Estimates, from a fitted model

For each compound: ML-estimated dielectric constant; ML-estimated volume per atom [Å³ per atom]
DyFeHKO9P2: 10 12.33
GaO6Pb2Ta: 200 13.06
Sn0.25Zn1.75SiO4: 8 12.76
V0.6Fe1.4O3 (vanadium iron oxide): 21 10.90
Al4ZrRuO10: 14 9.89
MnCl (manganese chloride): 8 21.0
La2FeTl4S6: 22 26.2
I-43d Ge3Lu4O12: 10 13.24
DyNbGeO6: 19 11.94
TbGaCo2O6: 15 9.97
Ba3Hf2IrO9 (barium hafnium iridium oxide) (C2/m): 22 14.10
Na2SrTa2O7 (sodium strontium tantalum oxide): 38 13.15
YbH7C2SO8: 6.5 9.79
Al0.8Ga0.2N: 9 10.63
Gd3AlWO9: 20 12.02
LiKMoO4 (lithium potassium molybdenum oxide): 5.9 16.47
NiGe2Pb2O7: 20 14.09
Ba2YbNb0.9P0.1Ce0.018O6.036: 33 14.70
ErTiTa0.99Nb0.01O6: 27 11.91
Li3N11Si6W: 11 10.60
CsNb2NdSe7 (cesium niobium neodymium selenide): 27 28.2
Nd3Fe4H2O11: 22 11.30
DyH3 (dysprosium hydride): 16 9.58
Sr2CuGe2O7: 9 14.81
BaO7Si2Sr2: 11 14.68
Ba2TaRhO6: 22 13.37
BaNaV3O9 (barium sodium vanadium oxide): 10 15.00
NdV2O4 (neodymium vanadium oxide): 15 11.53
Na3YbSc4O9 (sodium ytterbium scandium oxide): 17 12.35
La2MnPdO6 (lanthanum manganese palladium oxide): 20 12.42
BaClO2Y: 17 19.78
Li3.12P0.8As0.2O4: 6.1 9.86